trigonal Ca(EuF<sub>4</sub>)<sub>2</sub> (space group P-3m1)
functional: ML-r2SCAN+rVV10 and r2SCAN
electron polaron binding: 304 meV

RbNaLaTaO5 (space group P4/nmm)
functional: ML-r2SCAN meta-GGA
electron polaron binding: 198 meV

hexagonal Hf<sub>2</sub>N<sub>2</sub>S (space group P6<sub>3</sub>/mmc)
functional: ML-r2SCAN meta-GGA
electron polaron binding: 48 meV

tetragonal BaRa<sub>2</sub>Hf<sub>2</sub>O<sub>7</sub> (space group I4/mmm)
functional: ML-r2SCAN meta-GGA
electron polaron binding: 164 meV

InRhO<sub>3</sub> perovskite
functional: ML-r2SCAN meta-GGA
electron polaron binding: 40 meV

ZnCdS2 (space group Pna21)
functional: ML-r2SCAN+rVV10 and r2SCAN
electron polaron binding: 21 meV

tetragonal CdBeSiSe<sub>4</sub> (space group I-4)
functional: ML-r2SCAN+rVV10 and r2SCAN
electron polaron binding: 16 meV

triclinic Sr<sub>2</sub>Ta<sub>4</sub>V<sub>2</sub>CdO<sub>18</sub> (space group P-1)
functional: ML-r2SCAN meta-GGA
electron polaron binding: 333 meV

tetragonal Sr<sub>2</sub>Ag<sub>2</sub>SSeF<sub>2</sub> (space group P4mm)
functional: ML-r2SCAN meta-GGA
electron polaron binding: 56 meV

monoclinic Pd(TeO<sub>3</sub>)<sub>2</sub> (space group P2/m)
functional: ML-r2SCAN meta-GGA
electron polaron binding: 105 meV

rhombohedral RbHoSe<sub>2</sub> (space group R-3m)
functional: ML-r2SCAN+rVV10 and r2SCAN
electron polaron binding: 49 meV

monoclinic Cs<sub>3</sub>Si<sub>2</sub>Ge<sub>2</sub>BS<sub>10</sub>O (space group C2/c)
functional: ML-r2SCAN meta-GGA
electron polaron binding: 72 meV

orthorhombic Ag<sub>2</sub>CdSnSe<sub>2</sub>S<sub>2</sub> (space group Fmm2)
functional: ML-r2SCAN+rVV10 and r2SCAN
electron polaron binding: 4 meV

double perovskite Ca<sub>2</sub>ScTaO<sub>6</sub>
functional: ML-r2SCAN meta-GGA
electron polaron binding: 213 meV

orthorhombic K<sub>3</sub>Ca<sub>2</sub>GaP<sub>4</sub>O<sub>12</sub> (space group Pmc2<sub>1</sub>)
functional: ML-r2SCAN meta-GGA
electron polaron binding: 244 meV

monoclinic Zr(N<sub>3</sub>)<sub>2</sub> (space group P2<sub>1</sub>/m)
functional: ML-r2SCAN meta-GGA
electron polaron binding: 137 meV